# Approximate values from a learned model for possibly hypothetical materials

According to ML-r2SCAN+SOC, RbAuH$_4$ (C2/c) has a linear spin-splitting coefficient for holes of 0.0000 eV Å.
According to ML-r2SCAN+SOC, SrSnS$_2$ (Pmc2$_1$) has a linear spin-splitting coefficient for holes of 0.3448 eV Å.
At the ML-r2SCAN+SOC level, PtF$_4$ (platinum tetrafluoride) (Cmmm) shows a linear spin-splitting coefficient for holes of 0.0000 eV Å.
According to ML-r2SCAN+SOC, Fr$_2$RbGaF$_6$ (Fm$\bar{3}$m) has a linear spin-splitting coefficient for holes of 0.0000 eV Å.
At the ML-r2SCAN+SOC level, BiCuBe$_2$S$_6$ (C2/c) shows a linear spin-splitting coefficient for holes of 0.0000 eV Å.
At the ML-r2SCAN+SOC level, NaInSnSe$_5$ (P2$_1$/c) shows a linear spin-splitting coefficient for holes of 0.0000 eV Å.
According to ML-r2SCAN+SOC, Cu$_2$Ge$_2$SbRhSe$_9$ (P$\bar{1}$) has a linear spin-splitting coefficient for holes of 0.0000 eV Å.
According to ML-r2SCAN+SOC, Cs$_8$Ga$_{27}$As$_{19}$ (R3) has a linear spin-splitting coefficient for holes of 0.1642 eV Å.